| Crystal | Space group | Case | Functional | Remark | Result |
|---|---|---|---|---|---|
| Nb2NS2 homobilayer | - | - | ML-r²SCAN+rVV10 | this method failed a lab check | work of separation 0.37 J/m² |
| C3 Pd2 Sc1 Th4 | Cmcm, No. 63 | - | ML-r2SCAN | - | plasma energy in r2SCAN 2.9 eV |
| ordered InAs0.5P0.5 | R3m, No. 160 | neutral vacant indium site, In-rich regime | ML-r2SCAN | - | defect formation energy 3.9 eV |
| cubic InAs (110) covered by cubic ZnSe (110) | - | - | ML-r²SCAN+rVV10 with HSE06 band edges | - | valence offset (film less substrate) -0.8 eV |
| La1 Nd1 O2 Te1 | I4mm, No. 107 | temperature: 300 | ML-r2SCAN | - | mean lattice thermal conductivity with one isotope of each element at 300 K by the Boltzmann equation in r2SCAN 6 W/(m K) |
| amorphous Ge–Te–Se (12 at.% Ge, 76 at.% Te and 12 at.% Se) | - | - | ML-r²SCAN with HSE06's shift | a learned potential made the glass; this method failed a lab check | predicted Tauc gap 0.6 eV |
| K2ZnTe2 | Ibam | - | ML-r²SCAN+rVV10 | - | mean electron mass 0.8 electron masses |
| Pt3In/Si (111) interface, with interfacial Pt | - | - | ML-r2SCAN | - | interface energy -1.1 J/m² |